Machine-learning estimates, not calculations

compound & functional & remark & work of separation [J/m²] \\
\hline
F4̄3m CdTe(110) covered by P6₃/mmc Ti₂AlC(0001) & surrogate r²SCAN+rVV10 & this method failed a lab check: work of separation & 2.26 \\
P4̄2₁m AgYTe₂(001) covered by Pna2₁ CdP₂(010) & surrogate r²SCAN+rVV10 & - & 0.56 \\
P4/nmm BiOF(001) on P63mc BeO(10-10) & surrogate r²SCAN+rVV10 & - & 0.86 \\
Im3̄m Cr(100) covered by I4/mmm VNi₃(001) & surrogate r²SCAN+rVV10 & - & 4.36 \\
Fm3̄m LiF(100) covered by P4/mmm FePd(101) & surrogate r²SCAN+rVV10 & this method failed a lab check: work of separation & 0.38 \\
R3̄m RbLaO₂(0001) covered by Fm3̄m ZrC(100) & surrogate r²SCAN+rVV10 & this method failed a lab check: work of separation & 0.28 \\
R3̄m KErTe₂(0001) covered by Fd3̄m Si(111) & surrogate r²SCAN+rVV10 & - & 0.36 \\
P6/mmm YB₂(112̄0) covered by P6₃/mmc Be(101̄0) & surrogate r²SCAN+rVV10 & - & 2.73 \\